Machine-learning estimates, not calculations

estimated r2SCAN+rVV10 predicts that a Fd-3m LaPt2(111)/R-3 MgPSe3(0001) junction (remark: this method failed a lab check: work of separation) has a work of interfacial separation of 1.44 J/m^2.
estimated r2SCAN+rVV10 predicts that Fd-3m LaMg2(100) on Fm-3m NbN(100) has a work of interfacial separation of 2.09 J/m^2.
estimated r2SCAN+rVV10 predicts that Pm-3m TiRe(110) on Fm-3m Co2MnGa(100) has a work of interfacial separation of 5.27 J/m^2.
estimated r2SCAN+rVV10 predicts that a P-4m2 AlInAs2(100) [zincblende (110)]/P4/nmm LaCuOSe(102) junction has a work of interfacial separation of 0.98 J/m^2.
estimated r2SCAN+rVV10 predicts that a Fm-3m Al(111)/P6_422 TaSi2(10-10) junction has a work of interfacial separation of 2.75 J/m^2.
estimated r2SCAN+rVV10 predicts that a P6_3/mmc PtSn(10-10)/Pm-3m HoRh(110) junction has a work of interfacial separation of 2.33 J/m^2.
estimated r2SCAN+rVV10 predicts that an Ima2 Sr2In2O5(100)/P4/nmm CaHBr(001) junction has a work of interfacial separation of 0.41 J/m^2.
estimated r2SCAN+rVV10 gives a Pm-3m TiIr3(110)/P2_1/c LaTaO4(001) junction (remark: this method failed a lab check: work of separation) a work of interfacial separation of 1.96 J/m^2.